gallium fluoride (space group Pm-3m, cubic), (110) slab / ML-r2SCAN meta-GGA / filled surface states above valence top 1.54 eV
barium nickel tantalate (space group P6<sub>3</sub>/mmc, hexagonal), (0001) slab / ML-r2SCAN meta-GGA / filled surface states above valence top 0.212 eV
Na<sub>3</sub>Mn<sub>2</sub>SbO<sub>6</sub> (space group C2/m, monoclinic), (10-1) slab / ML-r2SCAN+U / filled surface states above valence top 0.216 eV
Ca2ZnO3 (space group P-3m1), (0001) surface / ML-r2SCAN meta-GGA / filled surface states above valence top 0.235 eV
C<sub>2</sub>H<sub>10</sub>Ga<sub>2</sub>Sn<sub>4</sub>N<sub>2</sub>O<sub>12</sub> (space group P-1, triclinic), (-111) slab / ML-r2SCAN+rVV10 / filled surface states above valence top 0.389 eV
zirconia (space group Pbca, orthorhombic), (121) slab / ML-r2SCAN meta-GGA / filled surface states above valence top 0.378 eV
MgAu2O4 (space group I41), (100) surface / ML-r2SCAN meta-GGA / filled surface states above valence top 0.60 eV
BaRh<sub>2</sub>Si<sub>4</sub>S<sub>6</sub> (space group Pbca, orthorhombic), (100) slab / ML-r2SCAN meta-GGA / filled surface states above valence top 0.526 eV
Rb<sub>3</sub>BiS<sub>3</sub> (space group P2<sub>1</sub>3, cubic), (110) slab / ML-r2SCAN+rVV10 / filled surface states above valence top 0.524 eV
RbScAs2O7 (space group P21/c), (110) surface / ML-r2SCAN+U / filled surface states above valence top 0.539 eV
Sr2Si3O8 (space group P21), (100) surface / ML-r2SCAN meta-GGA / filled surface states above valence top 0.78 eV
Ca<sub>4</sub>Sn<sub>3</sub>O<sub>10</sub> (space group Cmce, orthorhombic), (100) slab / ML-r2SCAN meta-GGA / filled surface states above valence top 0.425 eV
Dy<sub>3</sub>SbSe<sub>7</sub> (space group Cmcm, orthorhombic), (110) slab / ML-r2SCAN meta-GGA / filled surface states above valence top 0.238 eV
CaSnS<sub>3</sub> (space group Pnma, orthorhombic), (100) slab / ML-r2SCAN meta-GGA / filled surface states above valence top 0.382 eV
Nd<sub>4</sub>Zr<sub>3</sub>O<sub>12</sub> (space group P-1, triclinic), (031) slab / ML-r2SCAN meta-GGA / filled surface states above valence top 0.382 eV
olivine-type Mg<sub>2</sub>GeS<sub>4</sub>, (121) slab / ML-r2SCAN meta-GGA / filled surface states above valence top 0.494 eV
cadmium metasilicate (space group Amm2, orthorhombic), (111) slab / ML-r2SCAN meta-GGA / filled surface states above valence top 0.334 eV
FrScO2 (space group R-3m), (01-111) surface / ML-r2SCAN meta-GGA / filled surface states above valence top 0.166 eV
Tl2PbCr2O8 (space group R-3m), (11-20) surface / ML-r2SCAN meta-GGA / filled surface states above valence top 0.215 eV
strontium hexafluorozirconate (space group R-3, rhombohedral), (01-12) slab / ML-r2SCAN meta-GGA / filled surface states above valence top 0.319 eV
BiCa<sub>2</sub>VO<sub>6</sub> (space group Cmcm, orthorhombic), (110) slab / ML-r2SCAN meta-GGA / filled surface states above valence top 0.175 eV
ZnGeSiO<sub>5</sub> (space group C2/c, monoclinic), (110) slab / ML-r2SCAN meta-GGA / filled surface states above valence top 0.82 eV
Nd3YC2N4O4 (space group P1), (1-10) surface / ML-r2SCAN meta-GGA / filled surface states above valence top 0.301 eV
NaRhO<sub>2</sub> (space group R-3m, rhombohedral), (01-12) slab / ML-r2SCAN meta-GGA / filled surface states above valence top 0.220 eV
Bi<sub>24</sub>SnGeO<sub>40</sub> (space group P23, cubic), (111) slab / ML-r2SCAN meta-GGA / filled surface states above valence top 0.150 eV
HfV<sub>2</sub>MoO<sub>10</sub> (space group Pc, monoclinic), (110) slab / ML-r2SCAN meta-GGA / filled surface states above valence top 0.99 eV
Ta3O7Cl (space group Cmmm), (100) surface / ML-r2SCAN meta-GGA / filled surface states above valence top 0.362 eV
BaSr<sub>2</sub>Ge<sub>3</sub>O<sub>9</sub> (space group P-1, triclinic), (010) slab / ML-r2SCAN meta-GGA / filled surface states above valence top 0.388 eV
cesium tellurium chloride (space group Fm-3m, cubic), (110) slab / ML-r2SCAN+rVV10 / filled surface states above valence top 0.117 eV
Cs2CaCl4 (space group Pnma), (100) surface / ML-r2SCAN+rVV10 / filled surface states above valence top 0.409 eV
BaFeF<sub>5</sub> (space group P2<sub>1</sub>/c, monoclinic), (001) slab / ML-r2SCAN+U / filled surface states above valence top 0.282 eV
SrBi2Nb2O9 (space group I4/mmm), (102) surface / ML-r2SCAN meta-GGA / filled surface states above valence top 0.266 eV